1. Pb3Li14Rb2O14 (Immm, orthorhombic), Ba_{Rb} defect, in the growth limit that most favours this defect: ML-r2SCAN with HSE06 band edges (remark: further charges may be stable) energy of defect formation with the Fermi level at the gap centre 0.0 eV
2. YLiCs2F6 (Fm-3m, cubic), Y_{F} defect, in the growth limit that most favours this defect: ML-r2SCAN with HSE06 band edges (remark: further charges may be stable) energy of defect formation with the Fermi level at the gap centre 0.7 eV
3. TiZnO3 (R-3, rhombohedral), F_{O} defect, in the growth limit that most favours this defect: ML-r2SCAN with HSE06 band edges (remark: further charges may be stable) energy of defect formation with the Fermi level at the gap centre -0.6 eV
4. InP (F-43m), Cr on In's site, in the growth that favours it most: ML-r2SCAN+rVV10 with HSE06 band edges (remark: further charges may be stable) energy of defect formation with the Fermi level at the gap centre 1.6 eV
5. Al4SbSiTe3 (C2/m), Si on Sb's site, in the growth that favours it most: ML-r2SCAN with HSE06 band edges (remark: further charges may be stable) energy of defect formation with the Fermi level at the gap centre 0.4 eV
6. diopside-type MgCaGe2O6, Ge_{Mg} defect, in the growth limit that most favours this defect: ML-r2SCAN with HSE06 band edges (remark: further charges may be stable) energy of defect formation with the Fermi level at the gap centre -0.2 eV
7. AgZn2AlSe4 (I-42m), interstitial N: an ML model of the study of a defect (r2SCAN, against HSE06's band edges) (remark: further charges may be stable) defect formation enthalpy at mid-gap E_F under the growth conditions most favourable to the defect 4.0 eV
8. LaFeO3 (Pnma), N on O's site, in the growth that favours it most: ML-r2SCAN with HSE06 band edges (remark: further charges may be stable) energy of defect formation with the Fermi level at the gap centre 2.3 eV
9. CaCe10Hf5O31 (R3), V on Ca's site, in the growth that favours it most: ML-r2SCAN with HSE06 band edges (remark: further charges may be stable) energy of defect formation with the Fermi level at the gap centre -0.5 eV
10. ZnCu2SiTe2S2 (C2, monoclinic), P_{Si} defect, in the growth limit that most favours this defect: ML-r2SCAN with HSE06 band edges (remark: further charges may be stable) energy of defect formation with the Fermi level at the gap centre 2.3 eV
11. EuAsH4Ir (I213, cubic), O_{As} defect, in the growth limit that most favours this defect: ML-r2SCAN with HSE06 band edges (remark: further charges may be stable) energy of defect formation with the Fermi level at the gap centre 2.6 eV
12. MgPdO3 (R-3), interstitial H: an ML model of the study of a defect (r2SCAN, against HSE06's band edges, with one trapped carrier's self-interaction removed) (remark: further charges may be stable) defect formation enthalpy at mid-gap E_F under the growth conditions most favourable to the defect 0.8 eV
13. Sn2Ag3Ge3P6 (I-43m, cubic), Si_{P} defect, in the growth limit that most favours this defect: ML-r2SCAN with HSE06 band edges (remark: further charges may be stable) energy of defect formation with the Fermi level at the gap centre 0.4 eV
14. Mg3BaO4 (P4/nmm, tetragonal), V_{O} defect, in the growth limit that most favours this defect: ML-r2SCAN with HSE06 band edges (remark: further charges may be stable) energy of defect formation with the Fermi level at the gap centre -0.3 eV
15. GaGdGe2O7 (P21/c, monoclinic), Al_{Ge} defect, in the growth limit that most favours this defect: ML-r2SCAN with HSE06 band edges (remark: further charges may be stable) energy of defect formation with the Fermi level at the gap centre 0.7 eV
16. BiScB2O6 (R-3, rhombohedral), F_{O} defect, in the growth limit that most favours this defect: ML-r2SCAN with HSE06 band edges (remark: further charges may be stable) energy of defect formation with the Fermi level at the gap centre 1.0 eV